Estimates, from a fitted model

# ML-estimated bulk modulus B [GPa]
Ag7Ga3Se2S6, 52
Ga2HoSi2, 86
Al0.64Mg0.36O2K, 78
ReRuPFe, 275
TeNi2, 102
MnHgBi2STe4, 38.7
PAsS, 14.0
Zn0.7Be0.3Te, 54
MgTeO4, 154
P1 Te0.11Se0.89, 16.4
ReCaO3, 176
Ce0.91Zr0.09O2, 202
Ba0.1Sr1.9TcO4, 126
NiHoOGe (No. 129), 127
Cd12Ti, 57
Co0.24Zn0.76O (No. 225), 173
Mg2Te, 37.6
NaInCr4O8, 179
Dy4Bi3, 65
Cr2GeO4, 133
Zn2Mn, 86
PbFeO2 (No. 166), 68
TaCoAs, 198
Si0.25P0.75 (No. 64), 44.6